Surrogate-model predictions

ML-predicted r2SCAN+rVV10 run on I4/mcm CuAl2(101) on P4/mmm TaRu(101) finished: ideal work of separation = 3.81 J/m²
ML-predicted r2SCAN+rVV10 run on Pnnm CrB4(001) on Fm-3m ThP(100) finished: ideal work of separation = 2.32 J/m²
ML-predicted r2SCAN+rVV10 run on Fe2P-type Pd2Si (11-21) on a tetragonal MoO2 (100) substrate finished: ideal work of separation = 1.45 J/m²
ML-predicted r2SCAN+rVV10 run on hexagonal VP (10-10) on a bcc Cs (100) substrate finished: ideal work of separation = 1.06 J/m²
ML-predicted r2SCAN+rVV10 run on cubic CoGa (110) on a hexagonal LaGa2 (10-11) substrate finished: ideal work of separation = 2.33 J/m²